Estimates for ideal, clean interfaces

P63/mmc Cr2AlC(0001) on P21/m MoTe2(001); surrogate r2SCAN+rVV10; work of interfacial separation: 2.02 J m-2